Estimated by a model fitted to DFT

estimated r²SCAN+rVV10 run on I4/m Zr5Te4(100) on Cmce BaSiN2(010) (remark: this method failed a lab check: work of separation) finished: W_sep = 0.32 J/m^2
estimated r²SCAN+rVV10 run on Fm-3m ZrN(100) on F-43m SiC(100) (remark: this method failed a lab check: work of separation) finished: W_sep = 3.55 J/m^2
estimated r²SCAN+rVV10 run on SnF3(100) [Fm-3m] covered by Pt(100) [Fm-3m] (remark: this method failed a lab check: work of separation) finished: W_sep = 0.5 J/m^2
estimated r²SCAN+rVV10 run on I41/a HfGeO4(112) on Fm-3m ZrO2(111) finished: W_sep = 2.99 J/m^2
estimated r²SCAN+rVV10 run on HfO2(110) [Fm-3m] covered by ScRh3(100) [Pm-3m] (remark: this method failed a lab check: work of separation) finished: W_sep = 1.91 J/m^2
estimated r²SCAN+rVV10 run on Li(100) [Im-3m] covered by ZrRh3(100) [Pm-3m] finished: W_sep = 2.92 J/m^2
estimated r²SCAN+rVV10 run on Fm-3m PaN(100) on Fm-3m YP(100) finished: W_sep = 1.38 J/m^2
estimated r²SCAN+rVV10 run on AgScO2(01-12) [R-3m] covered by SrHCl(001) [P4/nmm] finished: W_sep = 0.4 J/m^2